Surrogate-model predictions

| formula | space group | case | method | result |
|---|---|---|---|---|
| Si | Fd-3m | interstitially diffusing Ta in the +3 charge state, diamond-cubic | ML-predicted HSE06 | energy barrier for diffusion (excluding formation) 1.93 eV |
| 4H-SiC | - | Nb atom at an interstitial site in the +2 charge state | ML-predicted r2SCAN | diffusion barrier 2.4 eV |
| YF3 | Pnma | -1 state of the As interstitial, orthorhombic | surrogate r2SCAN | energy barrier for diffusion (excluding formation) 0.57 eV |
| ZrSiO4 | I41/amd | Sn on interstitial sites, q = 0, zircon-type | estimated r2SCAN | activation energy for migration 0.49 eV |
| SiGe | - | Ni_i carrying total charge 0, ordered zinc-blende | ML-predicted HSE06 | diffusion barrier 0.43 eV |
| rutile GeO2 | - | +1 state of diffusing Nb interstitials | ML-r2SCAN | migration barrier 1.54 eV |
| LaAlO3 | R-3c | In migration by the interstitial mechanism, rhombohedral, charge +3 | estimated HSE06 | activation energy for migration 1.33 eV |
| polar orthorhombic HfO2 | - | Se on O moving with a neighbouring V_O with charge +2 | ML-r2SCAN | rate-limiting migration barrier 1.89 eV |
| wurtzite GaN | - | diffusing O interstitials, q = -2 | ML-r2SCAN | hopping barrier for long-range diffusion 1.68 eV |
| ZnS | F-43m | interstitially diffusing Al in charge state +3, zinc-blende | estimated HSE06 | energy barrier for diffusion (excluding formation) 1.64 eV |
| SiO2 | P3221 | interstitial Lu atom in the +3 charge state, α-quartz | ML-estimated HSE06 | migration enthalpy 0.53 eV |
| BeO | P63mc | migration of interstitial phosphorus, wurtzite, charge +1 | ML-predicted r2SCAN | migration energy 1.77 eV |
| GaSb | F-43m | +3 state of B interstitial, zinc-blende | ML-HSE06 | migration barrier 0.91 eV |
| zinc-blende ZnTe | - | +3 state of P_i | surrogate r2SCAN | migration enthalpy 0.92 eV |
| TiC | Fm-3m | vacancy-assisted Y on C sites (with V_C), rock-salt | surrogate r2SCAN | long-range migration barrier 4.72 eV |
| zinc-blende cadmium telluride | - | vanadium hopping between interstitial positions, +3 charge state | estimated HSE06 | migration barrier 1.18 eV |
| Y2O3 | Ia-3 | As hopping via vacancies, bixbyite, on O's site, paired with a vacancy of O, charge -1 | estimated r2SCAN | diffusion barrier 2.98 eV |
| SrTiO3 | I4/mcm | Ni migration by the interstitial mechanism, tetragonal, charge +4 | ML-estimated r2SCAN | hopping barrier for long-range diffusion 2.22 eV |
| zinc-blende GaP | - | Pd in interstitial configuration, q = +2 | ML-estimated HSE06 | rate-limiting migration barrier 0.71 eV |
| Ge | Fd-3m | Pd_Ge with a neighbouring V_Ge in the 0 charge state, diamond-cubic | surrogate HSE06 | diffusion barrier 0.97 eV |
| La2O3 | P-3m1 | Pd migration by the interstitial mechanism, hexagonal, charge +1 | surrogate HSE06 | diffusion barrier 0.86 eV |
| AlAs | - | P_int(+1), zinc-blende | ML-predicted HSE06 | migration barrier 0.96 eV |
| Sc2O3 | Ia-3 | Cu in interstitial configuration [+1], bixbyite | ML-predicted r2SCAN | activation energy for migration 0.83 eV |
| ZrO2 | - | interstitially diffusing W with charge +2, tetragonal | estimated r2SCAN | activation energy for migration 2.03 eV |